# Neural-network predictions

YVBi12O22 (Pmm2), at 300 K
functional: ML-DFT-r2SCAN
lattice thermal conductivity without isotope scattering: 1.15 W/(m K)

K3Rb9Al4Se3S9 (P-1), temperature: 300
functional: ML-r2SCAN+rVV10
isotopically pure average lattice thermal conductivity at 300 K (r2SCAN, BTE): 0.38 W/(m K)

Na2LiTiAs2 (Ibam), at 300 K
functional: ML-r2SCAN+rVV10
lattice thermal conductivity without isotope scattering: 3.5 W/(m K)

Na3P (P63/mmc), temperature: 300
functional: ML-DFT-r2SCAN
isotopically pure average lattice thermal conductivity at 300 K (r2SCAN, BTE): 1.56 W/(m K)

CdSeS (Pa-3)
functional: ML-DFT-r2SCAN
isotopically pure average lattice thermal conductivity at 300 K (r2SCAN, BTE): 1.78 W/(m K)

silicon nitride (Si3N4) (P63/m), temperature: 300
functional: ML-DFT-r2SCAN
isotopically pure average lattice thermal conductivity at 300 K (r2SCAN, BTE): 199 W/(m K)

BaCaRu2O8 (R-3), temperature: 300
functional: ML-DFT-r2SCAN
isotopically pure average lattice thermal conductivity at 300 K (r2SCAN, BTE): 0.97 W/(m K)

Pr4Y2S9 (Fddd), at 300 K
functional: ML-r2SCAN+rVV10
lattice thermal conductivity without isotope scattering: 2.68 W/(m K)